Surrogate-model predictions

{"formula": "diamond cubic Si", "sg": "Fd-3m", "case": "interstitial K paired with a Si_i interstitial", "xc": "ML-predicted HSE06", "binding energy (attraction positive) for K_i(+1) + Si_i(0) → K_i–Si_i(+1) [eV]": 0.61}
{"formula": "monoclinic ZrO2", "case": "Hf_Zr-Fe_i complex", "xc": "estimated HSE06", "binding energy when E_F lies at the host's own trapped hole's level [eV]": 0.02}
{"formula": "orthorhombic Si2N2O", "case": "nearest-neighbor pair of a S_N substitution and F substituting for N", "xc": "ML-estimated HSE06", "charge-neutral pair binding energy [eV]": 1.23}
{"formula": "4H-SiC", "case": "single Ti atom replacing Si next to a single Sc atom replacing C", "xc": "ML-predicted HSE06", "binding energy at E_F = the valence band's top [eV]": 0.93}
{"formula": "zinc-blende GaAs", "sg": "F-43m", "case": "nearest-neighbor pair of Zr substituting for Ga and substitutional Ga on the As sublattice", "xc": "ML-HSE06", "energy released by the reaction Ga_As(-2) + Zr_Ga(+1) → Ga_As–Zr_Ga(-1) [eV]": 0.92}
{"formula": "HfZrO4", "sg": "Pc", "case": "nearest-neighbour configuration of one Y atom in place of a host Zr atom and interstitial Cr, an ordered alloy", "xc": "ML-estimated HSE06", "Fermi-level-dependent binding energy at the conduction band's bottom [eV]": -0.08}
{"formula": "zinc-blende InP", "case": "Be on In's site next to Ti on In's site", "xc": "ML-HSE06", "binding energy evaluated at mid-gap [eV]": 0.26}
{"formula": "hafnon, HfSiO4", "case": "Mg_Si-V_O complex", "xc": "surrogate HSE06", "binding energy (positive if they attract) (Mg_Si(-2) + v_O(0) → Mg_Si–v_O(-2)) [eV]": 0.29}
{"formula": "wurtzite AlN", "sg": "P63mc", "case": "extra, interstitial aluminum atom beside magnesium on the aluminum site", "xc": "ML-HSE06", "binding energy with the Fermi level at mid-gap [eV]": 2.82}
{"formula": "low quartz (SiO2)", "case": "F on the O site paired with a K_i interstitial", "xc": "ML-HSE06", "binding energy (positive if they attract) (Fermi level at the conduction band's bottom) [eV]": 0}
{"formula": "polar orthorhombic HfO2", "case": "Ti at a site normally held by Hf and an interstitial Cr atom side by side", "xc": "surrogate HSE06", "binding energy associated with Ti_Hf(0) + Cr_i(+2) → Ti_Hf–Cr_i(+2) [eV]": 0.62}
{"formula": "C", "sg": "Fd-3m", "case": "K on C's site next to Se on C's site", "xc": "estimated HSE06", "binding energy of the complex formed via K_C(-1) + Se_C(+2) → K_C–Se_C(+1) [eV]": 5.32}
{"formula": "cubic BN", "case": "nearest-neighbor pair of a Mn_i interstitial and beryllium on the boron site", "xc": "ML-predicted HSE06", "pair binding energy for a Fermi level at the conduction band's bottom [eV]": 0.14}
{"formula": "wurtzite GaN", "sg": "P63mc", "case": "Sr on Ga's site next to interstitial F", "xc": "surrogate HSE06", "binding energy evaluated at mid-gap [eV]": 0.31}
{"formula": "β-Ga2O3", "sg": "C2/m", "case": "As on O's site next to I on O's site", "xc": "ML-HSE06", "binding energy of the pair in charge state +4 [eV]": -0.4}
{"formula": "α-Al2O3", "case": "Se on the O site next to a Cu_i interstitial", "xc": "ML-estimated HSE06", "binding energy for E_F pinned at the valence band's top [eV]": -1.87}
{"formula": "β-Si3N4", "sg": "P63/m", "case": "La atom occupying a Si site beside a Fe_Si substitution", "xc": "estimated HSE06", "pair binding energy (Fe_Si(0) + La_Si(0) → Fe_Si–La_Si(0)) [eV]": 0.84}
{"formula": "cubic Y2O3", "case": "Ge on Y's site next to S on O's site", "xc": "surrogate HSE06", "fixed-charge binding energy for Ge_Y(-2) + S_O(0) → Ge_Y–S_O(-2) [eV]": 1.2}
{"formula": "fluorite CeO2", "case": "Sb on the Ce sublattice adjacent to one Fe atom in an interstitial position", "xc": "surrogate HSE06", "complex binding energy with E_F at mid-gap [eV]": 0.3}
{"formula": "CuAu-I ordered InGaAs2", "sg": "P-4m2", "case": "1NN complex of one Ga atom in an interstitial position with a single Cl interstitial, an ordered alloy", "xc": "estimated HSE06", "complex binding energy for total charge +2 [eV]": 0.89}
{"formula": "2H-WSe2", "case": "I replacing a Se atom paired with Li at a W site", "xc": "surrogate HSE06", "binding energy with pair and constituents neutral [eV]": 2.26}
{"formula": "rutile GeO2", "sg": "P42/mnm", "case": "Cl on O's site next to interstitial Co", "xc": "ML-HSE06", "charge-conserving binding energy for Cl_O(+1) + Co_i(+3) → Cl_O–Co_i(+4) [eV]": -1.17}
{"formula": "diamond-cubic Ge", "sg": "Fd-3m", "case": "interstitial C with Ba substituting for Ge as its nearest neighbour", "xc": "ML-estimated HSE06", "complex binding energy with E_F at the conduction band's bottom [eV]": 0.96}
{"formula": "Cu2O", "sg": "Pn-3m", "case": "As substituting for O paired with a Sc_Cu substitution", "xc": "surrogate HSE06", "fixed-charge binding energy (q = 0) [eV]": 0.95}